Rough figures, taken from calculations and perturbed at random.

Note on Ba$_2$TiO$_4$(10-1) covered by Sc$_2$S$_3$(001): ideal work of separation (W$_{sep}$) with approximate r²SCAN+rVV10 is 1.16 J/m^2.
With the approximate r²SCAN+rVV10 with HSE06 band edges functional, the hole barrier from the bottom layer into the top layer for WSSe/WSe$_2$ bilayer (remark: this method failed a lab check: barrier for holes) works out to -0.23 eV.
The approximate r²SCAN+rVV10 with HSE06 band edges hole barrier from the bottom layer into the top layer for GaS/WSSe bilayer (remark: this method failed a lab check: barrier for holes) is 1.7 eV.
For the heterojunction formed by Si$_{0.5}$Ge$_{0.5}$ on (111)-oriented Si (remark: the alloy is an ordered stand-in), approximate r2SCAN gives the hole barrier from Si$_{0.5}$Ge$_{0.5}$ into Si as 0.44 eV.
According to approximate r2SCAN, the site energy w.r.t. the main interface site (substituting for Ge, 1st Si$_{0.5}$Ge$_{0.5}$ atomic layer) for the Si$_{0.5}$Ge$_{0.5}$/Ge(001) heterojunction with an interfacial Ge or Si atom replaced by As (impurity sheet density 1.55×10¹⁴ cm⁻²) (remark: the alloy is an ordered stand-in) equals about 0.01 eV.
Modelling Ni3Sn4 on GaSb(110) (remark: this method failed its lab check) with approximate r²SCAN with HSE06 band edges, one finds that the n-type barrier height is about 0.68 eV.
Our approximate HSE06 estimate of the metastable (+6/+5) charge transition level above the VBM for Ti$_{Hf}$–C$_{O}$ in ordered Hf$_{0.5}$Zr$_{0.5}$O$_2$ (Pc, monoclinic, alloy with ordered site occupancy) (remark: the host may rearrange around C_O–Ti_Hf(+6); C_O–Ti_Hf(+6) may not be converged) is 2.73 eV.
The approximate HSE06 functional places the E$_b$ (Lu$_{Hf}^{0}$ + Li$_{i}^{+1}$ -> (Lu$_{Hf}$-Li$_{i}$)$^{+1}$, positive = bound) for Li$_{i}$–Lu$_{Hf}$ in monoclinic HfO$_2$ at 0.2 eV.
Turning to the HfO$_2$/Bi$_3$Zr interface (remark: a learned potential made the glass), the approximate r2SCAN unrelaxed interfacial separation energy per unit area amounts to 1.05 J/m^2.
The migration barrier for 3D diffusion that approximate HSE06 assigns to chlorine interstitial migration in zinc-blende BAs (charge state +1) is about 1.74 eV.
The approximate r²SCAN+rVV10 with HSE06 band edges value of the electron barrier from the substrate into the film for P-4m2 InGaSb2(100) [zincblende (110)] on C2/m Al2O3(100) is -2.94 eV.
Approximate HSE06 bulk-to-interface segregation energy ΔE$_{seg}$ (In$_{0.5}$Al$_{0.5}$P bulk reference) for manganese incorporated on aluminum, gallium or indium sites at the interface between In$_{0.5}$Al$_{0.5}$P and the In$_{0.5}$Ga$_{0.5}$P(001) substrate (impurity sheet density 1.55×10¹⁴ cm⁻²): -0.1 eV.
With exchange and correlation described by approximate PBE0, the (0/−1) charge transition level above the VBM for Y$_{Hf}$–Ca$_{Hf}$ in monoclinic HfO$_2$ (remark: the host may rearrange around Ca_Hf–Y_Hf(0); the host may rearrange around Ca_Hf–Y_Hf(-1)) is 1.51 eV.
The approximate HSE06 data give the E$_b$ (neutral pair from neutral constituents, positive = bound) for Sn$_{Ga}$–N$_{O}$ in monoclinic Ga$_2$O$_3$ as about 2.3 eV.
If approximate HSE06 is used for B on Si's site next to Mg on Si's site in α-quartz SiO2 (P3221) (remark: the host may rearrange around Mg_Si(0)), the resulting E$_b$ (neutral pair from neutral constituents, positive = bound) is about 2.94 eV.
Density functional theory with approximate r2SCAN puts the vacancy formation energy (E$_{vf}$) for Vac$_{Ir}$-mediated Ru$_{Ir}$ diffusion in fcc Ir at about 1.93 eV.
The approximate HSE06 functional places the migration barrier along [0 0 1] for manganese interstitial migration in polar orthorhombic HfO$_2$ (charge state 0, unpaired electrons: 1) (remark: If the spin changes on the way, to 3 unpaired electrons, the barrier in r2SCAN could be as low as 1.61 eV; If the spin changes on the way, to 3 unpaired electrons, the barrier in HSE06 could be as low as 1.47 eV) at 2.07 eV.
